Approximate values from a learned model for materials that may not exist

ML-r2SCAN meta-GGA run on Hf5Al4 [P6_3/mcm, No. 193] finished: predicted band-gap energy = 0.00 eV
ML-r2SCAN meta-GGA run on Ca4TiSb2 [I-42d] finished: shear modulus = 23.3 GPa
ML-r2SCAN meta-GGA run on a-LaHfScOx (La:Hf:Sc = 56:31:13) (remark: a learned potential made the glass) finished: ε_s = 23.2
ML-r2SCAN+rVV10 with HSE06 band edges run on CsTbZnSe3 [Cmcm], Mg on Tb's site (remark: further charges may be stable; 4f levels left out) finished: trap level E_t − E_v (0/-1) = 0.58 eV
ML-r2SCAN+rVV10 run on amorphous Si67B33 at 2.021 g/cm³ (remark: a learned potential made the glass) finished: modulus of elasticity = 105 GPa
ML-HSE06 hybrid DFT run on Ag2ScInO4 [P-3m1] finished: predicted band-gap energy = 2.24 eV
ML-r2SCAN with HSE06 band edges run on PbGeS4 [P2_1/c, No. 14], Pb_i defect (remark: further charges may be stable) finished: trap level E_t − E_v (+1/0) = 1.64 eV
ML-r2SCAN meta-GGA run on indium phosphide (110)–Hf5Sn3 interface finished: interface energy per unit area = -0.26 J/m^2
ML-r2SCAN with HSE06 band edges run on H-terminated diamond (110)–Gd3Si5 interface (remark: this method failed a lab check; 4f levels left out) finished: n-type SBH = 4.30 eV
ML-r2SCAN+rVV10 with HSE06 band edges run on cubic potassium magnesium fluoride (100)/cubic gallium arsenide (110) stack finished: valence band discontinuity ΔE_v (positive if higher in KMgF3) = -4.42 eV
ML-r2SCAN+rVV10 run on AgPSe [Pmn21], (210) surface finished: γ_surf = 0.38 J/m^2
ML-HSE06 hybrid DFT run on TlNaCaMnSe4 [I2_12_12_1, No. 24] finished: predicted band-gap energy = 0.77 eV
ML-r2SCAN+rVV10 run on ZrCl3 [P6_3/mcm, No. 193] finished: bulk elastic modulus = 20.4 GPa
ML-r2SCAN with HSE06 band edges run on Zn2TiO4 [P4_322, No. 95], Li_Zn defect, in the growth that favours it most (remark: further charges may be stable) finished: defect formation energy at mid-gap = 0.19 eV
ML-r2SCAN with HSE06's shift run on a-Si–Te–Se (41 at.% Si, 24 at.% Te and 35 at.% Se) (remark: a learned potential made the glass; this method failed a lab check) finished: predicted E_Tauc = 1.78 eV
ML-r2SCAN+rVV10 run on film of tetragonal InGaAs2 (100) [zincblende (110)] on hexagonal AuSn (0001) (remark: this method failed a lab check) finished: interfacial work of separation = 1.30 J/m^2
ML-r2SCAN meta-GGA run on AgZnAlSe3 [Cm] finished: high-frequency dielectric constant ε_∞ (r2SCAN) = 6.31
ML-r2SCAN+rVV10 run on Rh(111) on K-ended KMgF3(001) (cubic perovskite structure) (remark: this method failed a lab check) finished: interfacial work of separation = 0.38 J/m^2
ML-r2SCAN meta-GGA run on YIrSi [I4_1md, No. 109] finished: predicted band-gap energy = 0.00 eV
ML-HSE06 hybrid DFT run on BaSi(PO4)2 [C2/m, No. 12], N_O defect (remark: further charges may be stable) finished: trap level E_t − E_v (0/-1) = 2.72 eV
ML-r2SCAN+rVV10 run on 1L-PdS2 in contact with titanium diselenide finished: W_ad (unrelaxed) = 0.28 J/m^2
ML-HSE06 hybrid DFT run on BeP2 [P43212] finished: predicted band-gap energy = 2.03 eV
ML-r2SCAN meta-GGA run on CuCo5S8 [P4_2mc, No. 105] finished: bare plasma frequency ω_pl = 1.40 eV
ML-DFT (PBEsol) run on Ca3Ga2Ti3O12 [Ia-3d, No. 230] finished: shear modulus = 61 GPa
ML-r2SCAN+rVV10 run on AgIn3Se5 [P1, No. 1] finished: formation enthalpy = -0.59 eV per atom
ML-r2SCAN meta-GGA run on LaTh2NbO8 [I-42m, No. 121] finished: predicted band-gap energy = 4.37 eV
ML-r2SCAN+rVV10 run on C11H15N5O2 [P-1, No. 2] finished: hole effective mass m_h* = 9.0 m₀
ML-HSE06 hybrid DFT run on Al2SnO4F2 [Pnma, No. 62], V_F defect (remark: further charges may be stable) finished: trap level E_t − E_v (+1/0) = 4.65 eV
ML-r2SCAN+rVV10 run on 1L-WSSe (S side down) in contact with cobalt (10-10) finished: W_ad (unrelaxed) = 1.12 J/m^2
an ML model of a learned potential run on a-Ga–Si–Te–Se (10 at.% Ga, 7 at.% Si, 10 at.% Te and 73 at.% Se) finished: ρ_mass = 4.23 g/cm3
ML-r2SCAN meta-GGA run on Ir [Fm-3m, No. 225], dilute Sc impurity finished: solution enthalpy referenced to the pure solute element = -2.41 eV
ML-r2SCAN meta-GGA run on LiLaBe2H8 [R-3] finished: conduction-band effective mass = 3.0 m₀